Estimates, from a fitted model

# ML-estimated second-order elastic constant C44 [GPa]; ML-estimated melting point T_m [K]; ML-estimated bulk modulus [GPa]; ML-estimated volume per atom [Å³]
iron cobalt oxide Fe₀.₉₁₄₇Co₀.₀₂₈₃O, 49.8 1600 160 10.1
LuAlFe, 54 1400 100 17.7
Fe0.21Ru0.79 [P63/mmc], 175 2100 280 13.3
Nb₀.₃Mo₀.₇ intermetallic, 79 2500 240 16.3
NbB₂Ru₂, 163 2200 300 11.2
zirconium iron oxide ZrFeO₃, 60 1900 160 11.4
NaTl3I4, 6.7 660 16 39
strontium calcium copper oxide Sr₂CaCuO₄, 57 1900 100 14.5